ML-r2SCAN with HSE06 band edges gives the cadmium self-interstitial (Cd$_\text{i}$) in MgCd$_8$Se$_8$O [Pna2$_1$] (remark: further charges may be stable) a transition level above valence band (+1/0) of 1.58 eV.
ML-r2SCAN predicts that a neutral oxygen vacancy defect (Vac$_\text{O}$) in magnesium gallium oxide Mg$_2$Ga$_2$O$_3$ [Pm] (O-rich regime) has a defect formation energy of 5.21 eV.
ML-r2SCAN+rVV10 with HSE06 band edges gives tetragonal Nb$_5$Se$_4$ (100) on top of HfO$_2$ (010) (Pbca) (remark: this method failed a lab check) an electron barrier of 1.46 eV.
ML-r2SCAN+rVV10 predicts that amorphous Si$_{15}$Ge$_{14}$Te$_{59}$Se$_{12}$ (remark: a learned potential made the glass) has a Young's modulus of 17.6 GPa.
ML-r2SCAN+rVV10 gives R-3m RbDyO2(10-14) on P-62m Pd2Ge(10-11) (remark: this method failed a lab check) a work of separation of 1.14 J/m².
ML-r2SCAN with HSE06 band edges predicts that the interface between MoNi$_3$ and Ga$_2$AsP (001) (remark: this method failed a lab check) has an electron barrier of 1.13 eV.
ML-HSE06 predicts that an ordered RbTe$_{0.5}$S$_{0.5}$(001) slab [Pnma] (from the bulk band edges) has an ionization potential of 3.72 eV.
ML-r2SCAN predicts that the calcium copper molybdenum oxide CaCuMo$_4$O$_{14}$ [I4] has a predicted band gap of 1.36 eV.
ML-r2SCAN gives the gadolinium gallium aluminum oxide Gd$_8$GaAl$_7$O$_{24}$ [P-1] a mean electron mass of 11.9 electron masses.
ML-r2SCAN gives Ba3In3ICl2O18 [P-1] a shear modulus of 28.4 GPa.
ML-r2SCAN predicts that the yttrium magnesium scandium germanide Y$_6$Mg$_2$Sc$_5$Ge$_8$ [P4/mbm] has a bulk modulus of 80 GPa.
ML-r2SCAN predicts that Sr2RhTaO6 [C2/c] has a shear modulus of 77 GPa.